# Estimates from a network trained on simulations for materials that may not exist (not first-principles results)

We ran ML-DFT (r2SCAN) on the (11-20) surface of YSiS (space group P3m1) and found that its OH adsorption energy (r2SCAN) is -1.8 eV.
When the (321) surface of Ta5Co13Pd2 (space group I4/m) is calculated with ML-RPBE, the E_ads(O) from RPBE is -1.6 eV.
We ran an ML model of a dielectric-dependent hybrid+SOC on CaSnO3/NaSbO3 on SrSn0.5Ti0.5O3(001) (remark: this method failed a lab check) and found that its hole barrier from the first layer into the second layer is -0.1 eV.
When glassy S0.61Ge0.2As0.19 is calculated with an ML model of a learned potential, the density ρ is 2.7 g/cm3.
When ordered Mg0.8Zn0.2O (space group I4/m) is calculated with ML-hybrid DFT (HSE06), the optical dielectric constant is 3.2.
When Li2Ca2MgSn2Se6 (space group P-1) is calculated with ML-DFT (r2SCAN), the bulk modulus is 42 GPa.
When LiBC4O8 (331) (space group F-43m) is calculated with ML-DFT (r2SCAN), the hydrogen adsorption energy calculated with the r²SCAN functional is 0.5 eV.
We ran ML-DFT (r2SCAN) on BaC6Te (space group R3c) (remark: without LO-TO splitting) and found that its ω_max(Γ) is 2069 1/cm.